Crystal	Space group	System	Method	Remark	Result
Be₂ZnBaF₈	C2/m, monoclinic	-	ML-DFT-r2SCAN	-	static dielectric constant 7.7
Sr₂ZnN₂ (001) (I4/mmm)/Ba₂ZnN₂ (001) (I4/mmm) interface	-	-	ML-r2SCAN+rVV10	this method failed a lab check	work of separation 1.30 J/m²
SnZnCuZr	Pmmm, orthorhombic	-	ML-DFT-r2SCAN	-	plasma frequency 4.84 eV
junction between In₀.₁₈₇₅Al₀.₇₅Ga₀.₀₆₂₅As and Al₀.₀₆₂₅Ga₀.₉₃₇₅P₀.₆₂₅Sb₀.₃₇₅, coherently strained to (001)-oriented GaAs	-	-	ML-HSE06 + SOC	this method failed a lab check	electron barrier from the first layer into the second 0.17 eV
Fm-3m Co2FeAl(110) on F-43m SiC(110), fit 2	-	-	ML-r2SCAN+rVV10 with HSE06 band edges	this method failed a lab check	electron barrier 0.58 eV
PdCu2S	Cmcm	(530) surface	ML-DFT-r2SCAN	-	work function 4.86 eV
V₂O₁₁Te₃	P2₁/c, monoclinic	neutral missing O atom, O-rich growth conditions	ML-DFT-r2SCAN	-	formation energy 2.54 eV
W₂₃HfN₄₈	C222, orthorhombic	(021) slab	ML-DFT-r2SCAN	-	work function 5.45 eV
TaCu₂RbTe₄	Ama2, orthorhombic	-	ML-DFT-r2SCAN	-	electron effective mass 1.48 m_e
GaSmO₃	Pnma, orthorhombic	(010) slab, from the bulk band edges	ML-r2SCAN+U	4f levels left out	ionization potential 6.48 eV
MgBe₂N₂ (10-11) (P-3m1)/CsPbBr₃ (100) (Pm-3m) interface	-	-	ML-r2SCAN+rVV10	this method failed a lab check	work of separation 0.40 J/m²
MoNi₃V₄O₁₆	Pm, monoclinic	interstitial vanadium	ML-r2SCAN with HSE06 band edges	further charges may be stable	transition level above valence band (+1/0) 2.53 eV
MgCdHg₂SeS₃	Cm, monoclinic	-	ML-r2SCAN+rVV10	-	bulk modulus 59 GPa
amorphous Sb6Ga8Te68Se18	-	-	ML-r2SCAN+D3	a learned potential made the glass	formation energy -0.03 eV/atom
amorphous Si₀.₇₂C₀.₂₈ (density 2.298 g/cm³)	-	-	ML-r2SCAN+rVV10	a learned potential made the glass	formation energy 0.32 eV/atom
LiAgSeGeO₄	I-4, tetragonal	missing Li atom, under the most favorable growth conditions for the defect	ML-r2SCAN with HSE06 band edges	further charges may be stable	formation energy with Fermi level in mid gap 0.20 eV